Hf6Ti5Pt9N19 (R3m) | ML-r²SCAN | density: 12.2 g/cm³
Cu4Ge9Bi3Te10I11 (P2_1) | ML-r²SCAN | cohesive energy: 2.73 eV/atom